Sb2Se3 (space group C2/m), Sb vacancy, in the growth that favours it most
functional: ML-r²SCAN+rVV10 with HSE06 band edges
remark: further charges may be stable
formation energy ΔEf with the Fermi level at the center of the bandgap: 0.3 eV

F-43m GaP(110) on P-3m1 CaMg2As2(0001)
functional: ML-r²SCAN+rVV10 with HSE06 band edges
VBO (GaP relative to CaMg2As2): -0.3 eV

C13H13Cl4N2OSb (space group P-1)
functional: ML-HSE06 hybrid DFT
estimated Eg: 3.1 eV

LaMnCuP2 (space group I-4m2)
functional: ML-r2SCAN meta-GGA
estimated Eg: 0.0 eV